* RbLaMgSe3 (Cmcm): ML-HSE06 predicted least direct gap 3.42 eV